Estimates for ideal, clean interfaces

Li(110)/MoB(110) (α-MoB structure) stack / ML-predicted r2SCAN+rVV10 (remark: this method has passed no lab check, and failed one on pairs that react) / work of separation (WoS): 2.44 J/m2
Er(10-10)/WB(001) junction / ML-predicted r2SCAN+rVV10 / work of interfacial separation: 3.77 J/m2